According to ML-r2SCAN+rVV10, Ga2ZnTe4 in #82 has an estimated least direct gap slope with log volume of 0.66 eV. According to ML-r2SCAN, Ba2ZrGeS5 in Cmc21 has an estimated least direct gap slope with log volume of 3.36 eV. According to ML-r2SCAN, Ca2Te3O8 in #2 has an estimated least direct gap slope with log volume of 2.24 eV. According to ML-r2SCAN+rVV10, MnBi4Te7 in #12 has an estimated least direct gap slope with log volume of 1.81 eV. At the ML-r2SCAN level, MgPbO3 in #221 shows an estimated least direct gap slope with log volume of -5.46 eV. According to ML-r2SCAN, CrRbIO6 in #149 has an estimated least direct gap slope with log volume of -0.07 eV. At the ML-r2SCAN+U level, SbP3O9 in #9 shows an estimated least direct gap slope with log volume of -0.94 eV. According to ML-r2SCAN, ScInO3 in Pm-3m has an estimated least direct gap slope with log volume of -5.52 eV.